Estimated by a model fitted to DFT

Calculations on Pt migration by the interstitial mechanism in MoS2 [P63/mmc] (bulk 2H, charge +1) with estimated HSE06 yield a migration barrier of 0.8 eV.
Calculations on Lu on Hf's site next to a vacancy of Hf in HfO2 [Pca21] with ML-predicted HSE06 (remark: shallow levels aren't counted) yield a transition level above valence band (-1/-2) of 1.87 eV.